Surrogate-model predictions

I4/mmm Mn2Au(001) on Fm-3m Pb(111) was studied in ML-r2SCAN+rVV10, where its work of separation equals 1.94 J/m².

Within ML-r2SCAN+rVV10, P63/mcm Ti5Si3(0001) on Fm-3m Rh2P(111) is found to have a work of separation of 3.8 J/m².